Surrogate-model predictions

film of indium (101) on nickel monosilicide (111) (MnP type) by estimated r2SCAN+rVV10 (remark: this method has passed no lab check, and failed one on pairs that react) → separation work 1.81 J m-2
tetragonal magnesium silicon arsenide (001)/orthorhombic iron diphosphide (101) interface by estimated r2SCAN+rVV10 → ideal work of separation (W<sub>sep</sub>) 2.23 J m-2
Fm-3m RbCl(110) on Fm-3m RbBr(110) by estimated r2SCAN+rVV10 → ideal work of separation (W<sub>sep</sub>) 0.57 J m-2
cubic thorium mononitride (110)/trigonal magnesium chloride (0001) interface by estimated r2SCAN+rVV10 (remark: this method failed a lab check: work of separation) → ideal work of separation (W<sub>sep</sub>) 0.47 J m-2
cubic HfW<sub>2</sub> (100)/cubic sodium (100) interface by estimated r2SCAN+rVV10 → ideal work of separation (W<sub>sep</sub>) 1.63 J m-2
I4/mmm MoSi2(110) on P63/mmc Ti2AlN(0001) by estimated r2SCAN+rVV10 → ideal work of separation (W<sub>sep</sub>) 5.02 J m-2
Pm-3m NdB6(111) on Pm-3m ScAl3(100) by estimated r2SCAN+rVV10 → ideal work of separation (W<sub>sep</sub>) 1.96 J m-2
cubic nickel (111)/cubic lead telluride (111) interface by estimated r2SCAN+rVV10 (remark: this method failed a lab check: work of separation) → ideal work of separation (W<sub>sep</sub>) 1.73 J m-2
cubic trinickel silicide (100)/hexagonal zinc (0001) interface by estimated r2SCAN+rVV10 → ideal work of separation (W<sub>sep</sub>) 3.73 J m-2
I41/amd ScPO4(100) on I41/amd TbPO4(100) by estimated r2SCAN+rVV10 → ideal work of separation (W<sub>sep</sub>) 1.82 J m-2
orthorhombic barium metaplumbate (100)/cubic cadmium selenide (110) interface by estimated r2SCAN+rVV10 → ideal work of separation (W<sub>sep</sub>) 1.14 J m-2
orthorhombic hafnium disilicide (010)/cubic copper (110) interface by estimated r2SCAN+rVV10 → ideal work of separation (W<sub>sep</sub>) 3.93 J m-2
cubic yttrium sesquicarbide (100)/hexagonal SrCuAs (10-10) interface by estimated r2SCAN+rVV10 (remark: this method failed a lab check: work of separation) → ideal work of separation (W<sub>sep</sub>) 1.39 J m-2
cubic trimolybdenum silicide (100)/orthorhombic Ag<sub>2</sub>BaSnS<sub>4</sub> (001) interface by estimated r2SCAN+rVV10 (remark: this method failed a lab check: work of separation) → ideal work of separation (W<sub>sep</sub>) 2.4 J m-2
cubic cadmium selenide (111)A/rhombohedral antimony telluride (0001) interface by estimated r2SCAN+rVV10 → ideal work of separation (W<sub>sep</sub>) 0.3 J m-2
CuAu(101) on CaCO3(10−14) (calcite structure) by estimated r2SCAN+rVV10 (remark: this method failed a lab check: a work of adhesion's change between two substrates) → separation work 0.64 J m-2